Na2HgO2 (space group I4/mmm), interstitial Ir by ML-DD-RSH-CAM (remark: further charges may be stable) => transition level above valence band (+1/0) 3.16 eV
Li₂Mg₂W₂O₉ (space group P3c1), vanadium on the Mg site by ML-DD-RSH-CAM (remark: further charges may be stable) => transition level above valence band (+1/0) 4.69 eV
Ag₂GaAlO₄ (space group P3̄m1), Sr on the Ag site (Sr_Ag) by ML-r²SCAN with HSE06 band edges (remark: further charges may be stable) => transition level above valence band (+1/0) 2.40 eV
Cu₂SiSe₃ (space group Cc), N on the Si site (N_Si) by ML-r²SCAN with HSE06 band edges (remark: further charges may be stable) => transition level above valence band (+1/0) 0.17 eV